ML estimates (not first-principles results).

Task: estimate the ML-DFT (r2SCAN) result for the (110) surface plane of LiTa3N4 in No. 58.
Answer: surface energy 2.4 J/m²

Q: What does ML-DFT (r2SCAN) give for the (102) surface plane of NaTaN2 in No. 13?
A: The surface energy is 0.9 J/m².

Q: What does ML-DFT (r2SCAN) give for the (111) surface plane of PbC2O4·2H2O in No. 62?
A: The surface energy is 0.2 J/m².

Q: What does ML-r²SCAN+rVV10 give for the (110) surface plane of La4GaSb2 in No. 122?
A: The surface energy is 1.0 J/m².